Estimates, from a fitted model

compound | ML-estimated formation enthalpy [eV/atom]
Na11GaTe3O16: -1.83
CdCe3: -0.20
IrTaSr2O6: -2.72
Fe5Sr2ClO9: -2.08
MgCu: -0.10
Tl2Se3: -0.23
B2Pd: -0.13
Pb2Gd2O5: -2.55
Pb2Lu2O7 [Fd-3m, #227]: -2.30
SnCaF4 [P4/nmm, #129]: -3.21
AgCeF4: -3.36
Zn0.01Cd0.99Te: -0.51
Ba2GeTeO6: -2.33
IrCoSb: -0.16
ZrAg2I6 [P-3m1, #164]: -0.74
PrOF: -4.16
AlCd: 0.04
RhTmO3: -2.52
Rb2S4SnZr: -1.41
Ti5As4 [P-3m1]: -0.98
Sm0.92La0.08CoO2.982: -2.61
MgAl2Au: -0.39
Au2CuF8: -1.26
BaSe6O13: -1.17